Estimates for ideal, clean interfaces

## Fd-3m ZrW2(100) on Pm-3n Nb3Ge(100)
surrogate r2SCAN+rVV10 results
work of separation: 5.8 J/m²

## cubic Rh(111) deposited on rhombohedral KLaS2(10-14)
surrogate r2SCAN+rVV10 results
remark: this method failed a lab check: work of separation
work of separation: 1.5 J/m²

## tetragonal In(001) deposited on orthorhombic As2SO6(001)
surrogate r2SCAN+rVV10 results
remark: this method failed a lab check: work of separation
work of separation: 0.3 J/m²

## cubic MgPd(100) deposited on tetragonal Gd2BiO2(001)
surrogate r2SCAN+rVV10 results
work of separation: 2.8 J/m²

## Fm-3m Co2MnSn(111) on R-3m B(10-11)
surrogate r2SCAN+rVV10 results
remark: this method failed a lab check: work of separation
work of separation: 4.2 J/m²

## Cmcm YGe3(010) on Pnma Ca2Si(001)
surrogate r2SCAN+rVV10 results
remark: this method failed a lab check: work of separation
work of separation: 1.5 J/m²

## hexagonal Zr(10-11) deposited on tetragonal MoSi2(101)
surrogate r2SCAN+rVV10 results
work of separation: 4.3 J/m²

## Cu3Au(111) on top of NaTaO3(001)
surrogate r2SCAN+rVV10 results
remark: this method failed a lab check: a work of adhesion's change between two substrates
work of separation: 0.8 J/m²

## Mo(110) on top of ZnTiO3(0001)
surrogate r2SCAN+rVV10 results
remark: this method failed a lab check: a work of adhesion's change between two substrates
work of separation: 1.6 J/m²

## hexagonal Be(0001) deposited on cubic Si(111)
surrogate r2SCAN+rVV10 results
remark: this method failed a lab check: work of separation
work of separation: 2.4 J/m²

## cubic LuRh2(110) deposited on cubic HoHg(110)
surrogate r2SCAN+rVV10 results
work of separation: 3.3 J/m²

## hexagonal Nb3Se4(10-10) deposited on cubic Pt(100)
surrogate r2SCAN+rVV10 results
work of separation: 2.5 J/m²

## cubic LaRu2(100) deposited on orthorhombic Bi2SiO5(110)
surrogate r2SCAN+rVV10 results
remark: this method failed a lab check: work of separation
work of separation: 2.9 J/m²

## P6/mmm BaAg5(0001) on Im-3m Na(100)
surrogate r2SCAN+rVV10 results
work of separation: 1.1 J/m²

## cubic Ta(100) deposited on rhombohedral MgPSe3(0001)
surrogate r2SCAN+rVV10 results
remark: this method failed a lab check: work of separation
work of separation: 3.6 J/m²

## orthorhombic BaSiO3(001) deposited on rhombohedral La4Ti3O12(01-12)
surrogate r2SCAN+rVV10 results
work of separation: 1.2 J/m²

## cubic PrMg(110) deposited on orthorhombic Ru5Si3(110)
surrogate r2SCAN+rVV10 results
work of separation: 3.7 J/m²

## orthorhombic Ru2Si(100) deposited on cubic ScPd3(110)
surrogate r2SCAN+rVV10 results
work of separation: 4.2 J/m²

## cubic Ag(100) deposited on cubic VH2(111)
surrogate r2SCAN+rVV10 results
work of separation: 1.6 J/m²

## Rh(001) on Si-ended V3Si(111) (A15 structure)
surrogate r2SCAN+rVV10 results
remark: this method has passed no lab check, and failed one on pairs that react
work of separation: 5.7 J/m²

## hexagonal Sc5Ge3(10-10) deposited on cubic TbAs(100)
surrogate r2SCAN+rVV10 results
work of separation: 1.9 J/m²

## cubic TiRe(111) deposited on cubic HoHg(111)
surrogate r2SCAN+rVV10 results
work of separation: 3.4 J/m²

## orthorhombic W2C(101) deposited on cubic LaSn3(111)
surrogate r2SCAN+rVV10 results
work of separation: 3 J/m²

## trigonal BiPO4(0001) deposited on rhombohedral RbLuSe2(0001)
surrogate r2SCAN+rVV10 results
work of separation: 0.6 J/m²